A fitted model's guesses for real and hypothetical materials:

With ML-DFT (r2SCAN), we obtain for silicon titanium oxide glass (Ti/(Si+Ti) = 0.47) (remark: a learned potential made the glass) an estimated energy gap including band tails of 3.22 eV. With ML-r²SCAN with HSE06 band edges, we obtain for Eu on the Nd site in K3NdSb2O6 (P-3, No. 147) (remark: further charges may be stable; 4f levels left out) an acceptor level (0/−) above Ev of 3.03 eV. Calculations on a Lu2Zr4O11(2 0 -1) slab (Cm, No. 8) (from the bulk band edges) with ML-hybrid DFT (HSE06) yield a VBM depth below vacuum of 7.83 eV. With ML-HSE06 + spin-orbit coupling, we obtain for the In0.5625Ga0.4375As/In0.0625Ga0.9375P heterojunction, pseudomorphic on GaAs(001) (remark: this method failed a lab check) a band offset VBM(In0.5625Ga0.4375As) − VBM(In0.0625Ga0.9375P) of 0.50 eV. With an ML model of a learned potential, we obtain for amorphous Ge17As16Si20Se37Te10 a volumetric mass density of 4.02 g cm⁻³. With ML-r²SCAN+rVV10 with HSE06 band edges, we obtain for the Ru(10-11)/SnSe2 monolayer junction (remark: this method failed a lab check) an electron injection barrier of 0.37 eV. With ML-DFT (r2SCAN), we obtain for MgAu4Al (C2/m, No. 12) a modulus of rigidity of 27.7 GPa. With ML-r²SCAN+rVV10, we obtain for TlScGeSe3 (P2_1/m, No. 11) an E_f of -1.03 eV per atom. With ML-DFT (r2SCAN), we obtain for Mo2GeSi (Fm-3m) a B0 of 221 GPa. Calculations on Pt3VO8 (P6_3mc, No. 186) (at 300 kelvin) with ML-DFT (r2SCAN) yield an isotopically pure κph of 32.0 W/m·K. Calculations on a neutral Y vacancy in Y11Au4Al9 (R3m) (Y-rich) with ML-DFT (r2SCAN) yield a formation energy of 1.56 eV. With ML-r²SCAN with HSE06's shift, we obtain for LaTeNbSiOx glass (La:Te:Nb:Si = 35:31:21:13) (remark: a learned potential made the glass; this method failed a lab check) an estimated optical band gap Eg from the Tauc plot of 4.05 eV. Calculations on La2Sc2GeC3 (Pmmn) with ML-DFT (r2SCAN) yield a B0 of 91 GPa. With ML-DFT (r2SCAN), we obtain for Ho2MgGe2 (P4/mbm, No. 127) a B0 of 81 GPa. With ML-r²SCANh, we obtain for adamite-type zinc hydroxyphosphate (remark: without LO-TO splitting) an ω_max(Γ) of 3600 cm⁻¹. Calculations on K2NaTlBr4 (P2/m, No. 10) with ML-r²SCAN+rVV10 yield an E_f of -1.66 eV per atom. With ML-r²SCAN+rVV10, we obtain for orthorhombic ScAlN2(010) [wurtzite (10-10)] deposited on rhombohedral SrNiF6(11-20) (remark: this method failed a lab check) a work of interfacial separation of 2.54 J/m^2. With ML-DFT (r2SCAN), we obtain for a Fe7Ga6(10-17) slab (R-3m, No. 166) an electron work function of 4.41 eV. With ML-DFT (r2SCAN), we obtain for Hf2Sc10H19Ir2 (Cm, No. 8) a modulus of rigidity of 58 GPa. Calculations on I-42m Cu2ZnGeS4(110) on Pca21 HfO2(100) with ML-r²SCAN+rVV10 with HSE06 band edges yield a band offset VBM(Cu2ZnGeS4) − VBM(HfO2) of 2.93 eV. Calculations on the CdSe0.9375Te0.0625/ZnSe heterojunction, pseudomorphic on ZnTe(001) with ML-HSE06 + spin-orbit coupling (remark: this method failed a lab check) yield a band offset CBM(ZnSe) − CBM(CdSe0.9375Te0.0625) of 0.53 eV. With ML-DFT (r2SCAN), we obtain for KU2 (Imma, No. 74) a r2SCAN plasma frequency of 2.33 eV. With ML-r²SCAN+rVV10, we obtain for a dilute Se solute in Bi (R-3m) a solution energy relative to the elemental solute of -0.08 eV. With ML-r²SCAN+rVV10, we obtain for a Li2Pa2Sb2S(0 0 1) slab (I4/mmm, No. 139) an E_surf of 0.72 J/m^2. With ML-r²SCAN+rVV10, we obtain for amorphous Ge26As20Se33Ca21 (remark: a learned potential made the glass) a Young's modulus (Y) of 34.8 GPa. With ML-DFT (r2SCAN), we obtain for CoAu4Pd (Pmmm) an estimated bandgap energy of 0.00 eV. With ML-DFT (PBEsol), we obtain for Zn4Be5Si2 (P-3m1) an estimated bandgap energy of 0.00 eV. With ML-DFT (r2SCAN), we obtain for Li2BeS2 (Ibam, No. 72) a hole effective mass mh* of 1.06 m₀. Calculations on Ca2MnO3 (Immm, No. 71) with ML-r²SCAN+U yield an E_f of -2.82 eV per atom. With ML-r²SCAN+rVV10 with HSE06 band edges, we obtain for orthorhombic PbZrO3(100) grown on rhombohedral MgPdF6(0001) a band offset VBM(PbZrO3) − VBM(MgPdF6) of 3.31 eV. Calculations on amorphous Zn49Ga44In7 oxide with ML-r²SCAN+rVV10 (remark: a learned potential made the glass) yield a Young's modulus (Y) of 98 GPa. With ML-r²SCAN+rVV10, we obtain for silicon barium lanthanum oxide glass (Ba/(Si+Ba+La) = 0.19, La/(Si+Ba+La) = 0.05) (remark: a learned potential made the glass) an energy of formation ΔEf of -3.11 eV per atom.